Approximate values from a learned model for real and hypothetical materials (not calculations).

ML-r2SCAN run on BaGa₃Mg₂ (P6/mmm, #191) finished: plasma frequency = 5.26 eV
ML-r2SCAN run on FeInNb (F4̄3m, #216) finished: plasma frequency = 2.04 eV
ML-r2SCAN run on Ag₅Ba₆Mg₁₄Sn₈Ti₇ (P2₁, #4) finished: plasma frequency = 1.20 eV
ML-r²SCAN+rVV10 run on pentlandite Co₉S₈ finished: plasma frequency = 2.07 eV
ML-r2SCAN run on Au₈Cr₃CuFe₄ (Imm2, #44) finished: plasma frequency = 4.04 eV
ML-r2SCAN run on Al10Zn5Ru2Rh3 (P6/mmm) finished: plasma frequency = 3.60 eV
ML-r2SCAN run on N₃O₂Zr₈ (R3̄m, #166) finished: plasma frequency = 2.73 eV
ML-r2SCAN run on ordered Sr₀.₅Ca₀.₅Sn₂ (P3̄m1, #164) finished: plasma frequency = 1.47 eV